| compound | space group | system | theory | remark | result |
|---|---|---|---|---|---|
| (11-20)-oriented Ga3 O6 Zr1 surface | R-3 | - | ML-r2SCAN | - | ionization potential (IP) 5.84 eV |
| monolayer WS2 on Bi(0001) | - | - | ML-r2SCAN+rVV10 with HSE06 band edges | this method failed a lab check | electron barrier height 0.31 eV |
| Ga1 La1 Mn1 O5 | Pbam | - | ML-r2SCAN+U and HSE06 | - | static εr 15.1 |
| (130)-oriented Ba2 O7 Sb2 surface | Cmcm | from the bulk band edges | ML-HSE06 | - | ionization potential (IP) 6.19 eV |
| Ba1 Li1 Lu1 O3 | Cmcm | - | ML-HSE06 | - | estimated bandgap 4.50 eV |
| rhombohedral Bi2Te3(0001) with a cubic CuS2(100) overlayer | - | - | ML-r2SCAN+rVV10 with HSE06 band edges | this method failed a lab check | electron barrier height -0.14 eV |
| PdRe2O8 | P-3 | - | ML-r2SCAN+U | without LO-TO splitting | highest optical phonon frequency at Γ 1031 cm^-1 |
| Cr3 Ga2 P1 | P4132 | - | ML-r2SCAN+rVV10, quasi-harmonic to first order | - | average linear CTE at 300 K (r2SCAN) 15.6 ppm/K |
| Ag3Sn on CdZnTe2(001) | - | - | ML-r2SCAN | - | interface energy 0.52 J m⁻² |
| Nb3Ga2 in contact with Si(111), with In segregated at the interface | - | - | ML-r2SCAN with HSE06 band edges | this method failed a lab check | electron barrier height 0.45 eV |
| (103)-oriented As3 Cd1 Er6 Sb3 Se2 Zn1 surface | P4/nmm | - | ML-r2SCAN+rVV10 | - | WF 3.98 eV |
| ScAs in contact with diamond(111) | - | - | ML-r2SCAN with HSE06 band edges | this method failed a lab check | electron barrier height 4.00 eV |
| amorphous aluminum magnesium oxynitride (Mg/(Al+Mg) = 0.37, N/(N+O) = 0.26) | - | - | ML-r2SCAN | a learned potential made the glass | static relative permittivity 9.4 |
| Ba1 Co2 Si2 Y1 | P-3m1 | - | ML-r2SCAN | - | plasma frequency ωp 3.10 eV |
| SrGe in contact with CdSe(000-1) | - | - | ML-r2SCAN with HSE06 band edges | this method failed a lab check | electron barrier height -0.34 eV |
| zinc sulfide (ZnS) | R3m | Li replacing Zn | ML-r2SCAN with HSE06 band edges | further charges may be stable | acceptor ionization energy (0/-) 0.29 eV |
| Ba4 S3 Se1 Te1 | Immm | T = 300 K | ML-r2SCAN+rVV10 | - | κL (isotopically pure) 2.40 W m⁻¹ K⁻¹ |
| (001)-oriented Al6 C5 Rh3 Ti9 surface | Cmcm | - | ML-RPBE | - | ΔE_CH3* (RPBE) 0.31 eV |
| Sn(100) deposited on quartz-structured GeO2(0001) | - | - | ML-r2SCAN+rVV10 | this method failed a lab check | work of separation (WoS) 0.31 J m⁻² |
| (110)-oriented Al1 La1 Zn2 surface | Cmcm | - | ML-r2SCAN | - | WF 2.99 eV |
| YSc0.25In0.75O3/Ba0.5Sr0.5GeO3 on LaScO3(001) | - | - | an ML model of a dielectric-dependent hybrid + spin-orbit coupling | this method failed a lab check | conduction band step from YSc0.25In0.75O3 to Ba0.5Sr0.5GeO3 -3.42 eV |
| Zr2Cu on GaN(0001) | - | - | ML-r2SCAN with HSE06 band edges | this method failed a lab check | electron barrier height 1.01 eV |
| Tb4GeSe7 | P-3m1 | - | ML-r2SCAN+rVV10 | - | average electron effective mass 0.53 m₀ |
| a-Ge0.19Si0.27Te0.54 | - | - | ML-r2SCAN+rVV10 | a learned potential made the glass | volumetric mass density 4.63 g cm⁻³ |